Surrogate-model predictions

ML-predicted HSE predicts that Ca on Al's site next to Fe on Al's site in wurtzite AlN (P63mc) has a pairing energy ((Ca_Al–Fe_Al) (q = +1) formed from Ca_Al (q = +1) + Fe_Al (q = 0), positive = bound) of 0.44 eV. ML-predicted HSE gives a Hf–Ga defect pair (Hf_Si–Ga_Si) in beta-Si3N4 (remark: shallow levels aren't counted) a (−/2−) CTL above the VBM of 5.26 eV. ML-predicted HSE predicts that a Mn–F defect pair (Mn_Ti–F_O) in tetragonal SrTiO3 (#140) has a pairing energy ((F_O–Mn_Ti) (q = +2) formed from F_O (q = +1) + Mn_Ti (q = +1), positive = bound) of -0.02 eV. surrogate HSE predicts that an O–S defect pair (O_i–S_O) in beta-Ga2O3 (remark: shallow levels aren't counted) has a (0/2−) CTL below the CBM of 0.84 eV. estimated HSE gives As on O's site next to interstitial Cr in monoclinic HfO2 (P21/c) a pairing energy ((As_O–Cr_i) (q = -2) formed from As_O (q = -1) + Cr_i (q = -1), positive = bound) of 0.4 eV. ML-HSE predicts that a Hf–Ga defect pair (Hf_La–Ga_La) in rhombohedral LaAlO3 (#167) (remark: shallow levels aren't counted) has a (3+/2+) CTL above the VBM of 0.04 eV. ML-estimated HSE gives N migration by the interstitial mechanism in HfZrO4 (Pc) (ordered ferroelectric, charge +1) a migration barrier of 1.41 eV. ML-HSE predicts that a Ni–Zn defect pair (Ni_i–Zn_Si) in Hf1 O4 Si1 (#141) (remark: shallow levels aren't counted) has a (+/0) CTL above the VBM of 1.68 eV. ML-HSE predicts that Al on Y's site next to Cd on Y's site in cubic Y2O3 (Ia-3) has a pairing energy (neutral pair from neutral constituents, positive = bound) of 0.64 eV. surrogate HSE predicts that Be on Al's site next to Sb on Al's site in zinc-blende AlAs (F-43m) has a pairing energy (Fermi energy at the conduction band edge, positive = bound) of 0.17 eV. ML-HSE predicts that a Ba–As defect pair (Ba_Ga–As_N) in wurtzite GaN (#186) has a pairing energy ((As_N–Ba_Ga) (q = +4) formed from As_N (q = +1) + Ba_Ga (q = +1) + 2 h⁺, positive = bound) of 1.38 eV. ML-HSE gives a Li–C defect pair (Li_i–C_Zr) in monoclinic ZrO2 (#14) (remark: shallow levels aren't counted) a (2+/+) CTL above the VBM of 0.63 eV. ML-predicted HSE predicts that an Y–P defect pair (Y_Si–P_Si) in α-quartz SiO2 (#154) has a pairing energy ((P_Si–Y_Si) (q = +1) formed from P_Si (q = +1) + Y_Si (q = 0), positive = bound) of 0.85 eV. ML-HSE gives a Cr–Cl defect pair (Cr_i–Cl_Si) in diamond cubic Si (#227) (remark: shallow levels aren't counted) a (2+/+) CTL above the VBM of 0.16 eV. ML-predicted HSE predicts that Al on Ge's site next to S on O's site in alpha-quartz GeO2 (P3121) has a pairing energy (Fermi energy at the conduction band edge, positive = bound) of 0 eV. ML-estimated HSE predicts that a Ge–B defect pair (Ge_La–B_La) in A-La2O3 has a pairing energy ((B_La–Ge_La) (q = -1) formed from B_La (q = 0) + Ge_La (q = -1), positive = bound) of 0.67 eV. ML-predicted r²SCAN gives vacancy-mediated Li diffusion on the Ti sublattice in Si2 Ti1 (#70) (C54) a migration barrier of 3.23 eV. estimated r²SCAN predicts that vacancy-mediated Ge diffusion on the Zn sublattice in Te1 Zn1 (#216) (zinc-blende, q=-2) has a migration barrier of 1.57 eV. estimated HSE predicts that a vacancy of Ti next to interstitial Co in rutile TiO2 (P42/mnm) has a pairing energy (neutral pair from neutral constituents, positive = bound) of 4.53 eV. estimated HSE gives a Te–Mg defect pair (Te_C–Mg_C) in 4H-SiC a pairing energy ((Mg_C–Te_C) (q = +1) formed from Mg_C (q = -1) + Te_C (q = +2), positive = bound) of 1.4 eV. ML-estimated r²SCAN predicts that As_i migration in Be1 O1 (#186) (wurtzite, q=-1) has a migration barrier of 1.42 eV. surrogate HSE predicts that a Nb–Al defect pair (Nb_B–Al_B) in cubic BAs (#216) has a pairing energy (neutral pair from neutral constituents, positive = bound) of 0.12 eV. ML-estimated HSE predicts that a Si–Na defect pair (Si_i–Na_Ge) in zinc-blende SiGe (an ordered alloy) (remark: shallow levels aren't counted) has a (+/0) CTL above the VBM of 0.69 eV. ML-estimated HSE predicts that a C–In defect pair (C_i–In_W) in 2H-WSe2 has a pairing energy ((In_W–C_i) (q = 0) formed from In_W (q = -2) + C_i (q = +2), positive = bound) of 2 eV.